A fitted model's guesses for real and hypothetical materials (not calculations).

| crystal | space group | system | method | defect formation energy [eV] |
|---|---|---|---|---|
| SrAlGe | P-6m2 | neutral Al vacancy, Al-rich | ML-DFT-r2SCAN | 0.5 |
| manganese titanium oxide MnTiO4 | C2/m | neutral Vac_Ti, Ti-rich conditions | ML-r2SCAN+U | 13.8 |
| beta-B3Ba3O9Y | - | neutral Vac_B, B-rich conditions | ML-DFT-r2SCAN | 9.2 |
| Ba4Co5La5Mn5O35Sr6 | P3m1 | neutral Vac_O, O-rich conditions | ML-r2SCAN+U | 1.8 |
| potassium hafnium nitride KHf2N3 | I4/mmm | neutral Vac_N, N-rich conditions | ML-DFT-r2SCAN | 4.1 |
| BiGaO3 | Ibam | neutral Ga vacancy, Ga-rich | ML-DFT-r2SCAN | 7.5 |
| Bi2O21Se6 | P-1 | neutral Vac_Se, Se-rich conditions | ML-DFT-r2SCAN | 5.0 |
| BaMgO8SnTa2 | P-1 | neutral Vac_Mg, Mg-rich conditions | ML-r2SCAN+rVV10 | 5.8 |